README: all listed values are machine-learned estimates of what the stated method would give and should not be cited as calculations or measurements. Some random noise has been added.

Turning to the Ag(111)/Al-terminated 211 MAX-structured Ti2AlC(0001) interface with O at an areal density of 4.7 nm^-2 (remark: not checked against measurements), the ML-predicted r2SCAN meta-GGA work of separation amounts to 1.4 J/m2.
ML-predicted HSE06 hybrid DFT predicts the association energy (> 0 is attractive) for neutral defects for Pd(Ge)-F(Ge) in zinc-blende SiGe (long-range-ordered alloy) to be 0.9 eV.
Modelling one Nb atom in an interstitial position at the interface of Mo3Ge on Ge(111) (remark: an idealized interface) with ML-predicted r2SCAN meta-GGA, one finds that the interface segregation energy is about -2.94 eV.
[ML-predicted HSE06 hybrid DFT] The complex binding energy (neutral defects, positive = bound) for a defect pair of germanium-site hafnium and silicon-site tantalum in zinc-blende Si0.5Ge0.5 (alloy with ordered site occupancy) is about 2.6 eV.
The pairing energy for neutral pair from neutral constituents (positive means attraction) that ML-predicted HSE06 hybrid DFT assigns to a pair made of lithium in an interstitial position and tellurium replacing arsenic (Li<sub>i</sub>–Te<sub>As</sub>) in aluminum arsenide is 0.3 eV.
Modelling interstitial Al at the buried interface of Re2P-covered Si(001) (remark: an idealized interface) with ML-predicted r2SCAN meta-GGA, one finds that the interface segregation energy (lowest-energy interface site minus semiconductor bulk site) is about -2.8 eV.
The entry for a defect pair of manganese replacing scandium and sodium replacing scandium in cubic Sc2O3 records the ML-predicted HSE06 hybrid DFT Eb (neutral pair from neutral constituents, energy released on pairing) as 1.2 eV.
With exchange and correlation described by ML-predicted HSE06 hybrid DFT, the interstitial detachment energy (cost of moving the added interstitial far from the cluster, all species neutral) for the defect in diamond-cubic Ge made by adding the Mo_i defect to the dopant-decorated vacancy Be4V is 1.3 eV.
Next is F at a site normally held by S in the first coordination shell of the Cr-on-W substitution in ML WS2, where ML-predicted HSE06 hybrid DFT puts the neutral binding energy (referenced to the two isolated neutral defects, positive if pairing is favoured) at 2.1 eV.
For a Si vacancy paired with an interstitial Na atom (V_Si–Naᵢ) in quartz (SiO₂) (P3₂21, no. 154), the Eb (neutral pair from neutral constituents, energy released on pairing) expected from ML-predicted HSE06 hybrid DFT is 5.5 eV.
In the case of a S–Sb defect pair (S_{O}–Sb_{O}) in monoclinic zirconia (P2₁/c, no. 14), the complex binding energy (neutral pair from neutral constituents, positive if bound) from ML-predicted HSE06 hybrid DFT is about 0.09 eV.
The ML-predicted r2SCAN meta-GGA result for the interfacial segregation energy of an interface between NbB and Si(001) containing interstitial Co (remark: an idealized interface) is -2.88 eV.
Density functional theory with ML-predicted HSE06 hybrid DFT puts the capture energy (drop in energy on adding one neutral interstitial to the neutral cluster) for one Hf atom in an interstitial position held at the vacancy-centred NV cluster in Ge at 5.0 eV.
The ML-predicted r2SCAN meta-GGA number for the interface segregation energy of Zr at an interstitial site at the boundary between SiGe(110) and a film of Pd2Si (Fe2P type) (remark: an idealized interface) is about -2.62 eV.
With the ML-predicted r2SCAN meta-GGA functional, the bulk-to-interface transfer energy (dopant energy at the best interface site minus that in the semiconductor) for the Pd_i defect in the interfacial region of a-Sc0.9Hf0.1O1.55/Si(001) (remark: an idealized interface; a learned potential made the glass) works out to -0.1 eV.
In the case of the defect in diamond cubic Si made by adding the Co_i defect to a cluster of three P substituted next to a vacancy (remark: all defects neutral), the stepwise interstitial binding energy from ML-predicted HSE06 hybrid DFT is about 3.3 eV.
The binding energy (positive if they attract) (between neutral defects) for an Ag–Al defect pair (Ag_Ge–Al_i) in zinc-blende Si0.5Ge0.5 (long-range-ordered alloy), according to ML-predicted HSE06 hybrid DFT, is 2.7 eV.
The ML-predicted r2SCAN+rVV10 result for the relaxed work of separation (cost per unit area of detaching the film, with the impurity on the more favourable face) of the Nb(110)/rutile-structured MgF2(101) boundary decorated with P at a dose of 8.5e14 cm^-2 (remark: this method failed a lab check: a work of adhesion's change between two substrates) is 0.3 J/m2.
